crystal	space group	case	theory	result
vanadium chromium manganese germanide VCrMnGe	F-43m, #216	(1 1 0) surface plane	an ML model of the study of adsorption in HSE06 (starting from r2SCAN's structures)	adsorption energy of H by HSE06 -1.07 eV
(1 2 1)-oriented intermetallic Pd2Ga surface	Pnma, #62	-	ML-r2SCAN	adsorption energy of NH3 by r2SCAN -0.83 eV
(2 0 -1)-oriented Bi2Ca2O2Se3 surface	C2/m, #12	-	an ML model of the study of adsorption in HSE06 (starting from r2SCAN's structures)	adsorption energy of O by HSE06 2.15 eV
(1 0 1)-oriented intermetallic PdZn surface	P4/mmm, #123	-	ML-r2SCAN	adsorption energy of F by r2SCAN -0.43 eV
(1 1 0)-oriented germanium carbide surface	F-43m, #216	-	ML-r2SCAN	adsorption energy of H by r2SCAN -1.02 eV
Ti2GaN	P63/mmc	(10-10) surface	ML-RPBE	adsorption energy of CO by RPBE -1.06 eV
(0 1 0)-oriented Be3Se2Te surface	Cc, #9	-	ML-RPBE	adsorption energy of H by RPBE 1.47 eV
scandium beryllium silicide Sc2Be3Si	R-3m, #166	(0001) surface plane	ML-RPBE	adsorption energy of N by RPBE -1.96 eV